{"compound": "TlGaV4O8", "space_group": "I-4", "method": "ML-r2SCAN+U", "conduction-band effective mass [m₀]": 10.9}
{"compound": "NaSrScBr6", "space_group": "P-31c", "method": "ML-r2SCAN+rVV10", "conduction-band effective mass [m₀]": 13.8}
{"compound": "Sr6FeGeH4N4", "space_group": "Pc", "method": "ML-r²SCAN", "conduction-band effective mass [m₀]": 2.03}
{"compound": "OsC3O3I2", "space_group": "C2/m", "method": "ML-r2SCAN+rVV10", "conduction-band effective mass [m₀]": 3.2}
{"compound": "Sm3SbO7", "space_group": "Cmcm", "method": "ML-r²SCAN", "conduction-band effective mass [m₀]": 0.55}
{"compound": "C3H9AlCl3P", "space_group": "P21/m", "method": "ML-r2SCAN+rVV10", "conduction-band effective mass [m₀]": 1.20}
{"compound": "BaAs2S4", "space_group": "P1", "method": "ML-r2SCAN+rVV10", "conduction-band effective mass [m₀]": 0.87}
{"compound": "C30H28N2PdS4", "space_group": "P-1", "method": "ML-r2SCAN+rVV10", "conduction-band effective mass [m₀]": 7.7}
{"compound": "Na4CdP2", "space_group": "Pmm2", "method": "ML-r2SCAN+rVV10", "conduction-band effective mass [m₀]": 0.173}
{"compound": "Rb3NpO4", "space_group": "P-1", "method": "ML-r²SCAN", "conduction-band effective mass [m₀]": 15.7}
{"compound": "Ag2MgF8", "space_group": "P21/c", "method": "ML-r²SCAN", "conduction-band effective mass [m₀]": 3.0}
{"compound": "TmRhTe", "space_group": "F-43m", "method": "ML-r2SCAN+rVV10", "conduction-band effective mass [m₀]": 0.109}
{"compound": "MgY2O4", "space_group": "Cmcm", "method": "ML-r²SCAN", "conduction-band effective mass [m₀]": 0.72}
{"compound": "Cs2TlBi3O12", "space_group": "C2/m", "method": "ML-r²SCAN", "conduction-band effective mass [m₀]": 0.51}
{"compound": "Rb2Ca2US6", "space_group": "C2/m", "method": "ML-r2SCAN+rVV10", "conduction-band effective mass [m₀]": 20.8}
{"compound": "Hf3Zn3H26C18N2", "space_group": "P-3", "method": "ML-r2SCAN+rVV10", "conduction-band effective mass [m₀]": 3.0}
{"compound": "Ca12Rh7ScO24", "space_group": "C2", "method": "ML-r2SCAN+U", "conduction-band effective mass [m₀]": 3.8}
{"compound": "CsK2Ag3Sb2", "space_group": "R-3m", "method": "ML-r2SCAN+rVV10", "conduction-band effective mass [m₀]": 0.30}
{"compound": "InBi2As3", "space_group": "Cc", "method": "ML-r2SCAN+rVV10", "conduction-band effective mass [m₀]": 0.116}
{"compound": "C20H26CuV4O12Se2", "space_group": "P-1", "method": "ML-r2SCAN+rVV10", "conduction-band effective mass [m₀]": 22.7}
{"compound": "C12H32ZnO19", "space_group": "C2", "method": "ML-r2SCAN+rVV10", "conduction-band effective mass [m₀]": 7.4}
{"compound": "K2LiAlP2", "space_group": "Ibam", "method": "ML-r²SCAN", "conduction-band effective mass [m₀]": 0.64}
{"compound": "BaFeTe2", "space_group": "P-4m2", "method": "ML-r2SCAN+rVV10", "conduction-band effective mass [m₀]": 1.84}
{"compound": "Mn2H9NO6V2", "space_group": "P-1", "method": "ML-r2SCAN+rVV10", "conduction-band effective mass [m₀]": 9.2}